Surrogate-model predictions

According to ML-estimated r2SCAN+rVV10, CsCl-type PrHg(110) on top of tetragonal Bi2O2Te(101) (remark: this method failed a lab check: work of separation) has a work of separation of 1.7 J/m².
According to ML-estimated r2SCAN+rVV10, hexagonal Ta2GaC(0001) on top of C15 YRh2(111) has a work of separation of 4 J/m².
According to ML-estimated r2SCAN+rVV10, monoclinic Cu2SiSe3(010) on top of monoclinic In6S7(101) has a work of separation of 0.4 J/m².
At the ML-estimated r2SCAN+rVV10 level, Aem2 Ta3S2(010) on Pm-3m NbRh3(110) shows a work of separation of 1.9 J/m².
According to ML-estimated r2SCAN+rVV10, trigonal SnS2(0001) on top of trigonal MgI2(0001) has a work of separation of 0.2 J/m².
According to ML-estimated r2SCAN+rVV10, tetragonal Zr5Te4(110) on top of tetragonal BiOBr(001) (remark: this method failed a lab check: work of separation) has a work of separation of 0.6 J/m².
According to ML-estimated r2SCAN+rVV10, cubic HoTl(111) on top of cubic ZrB12(111) has a work of separation of 3.7 J/m².
At the ML-estimated r2SCAN+rVV10 level, cubic SrS(100) on top of tetragonal SrMoO4(001) shows a work of separation of 0.4 J/m².
According to ML-estimated r2SCAN+rVV10, CsCl-type ThTe(110) on top of cubic RuSi(110) (remark: this method failed a lab check: work of separation) has a work of separation of 2.5 J/m².
According to ML-estimated r2SCAN+rVV10, rhombohedral LiPb(01-12) on top of orthorhombic GeAsSe(001) (remark: this method failed a lab check: work of separation) has a work of separation of 0.4 J/m².
According to ML-estimated r2SCAN+rVV10, Cmcm ScSi(010) on C2/m Nb2Se(100) has a work of separation of 1.8 J/m².
According to ML-estimated r2SCAN+rVV10, body-centered tetragonal In(001) on top of cubic RuGe(100) (remark: this method failed a lab check: work of separation) has a work of separation of 2.1 J/m².
According to ML-estimated r2SCAN+rVV10, rhombohedral Ti8C5(01-12) on top of cubic TmMg(100) has a work of separation of 2.4 J/m².
At the ML-estimated r2SCAN+rVV10 level, α-Al(111) on top of trigonal Ti2O(01-11) shows a work of separation of 2.5 J/m².
At the ML-estimated r2SCAN+rVV10 level, Pm-3m AuZn(111) on P63/mmc Al5C3N(0001) (remark: this method failed a lab check: work of separation) shows a work of separation of 1.3 J/m².
According to ML-estimated r2SCAN+rVV10, rhombohedral As(0001) on top of orthorhombic PdGe(111) has a work of separation of 1.1 J/m².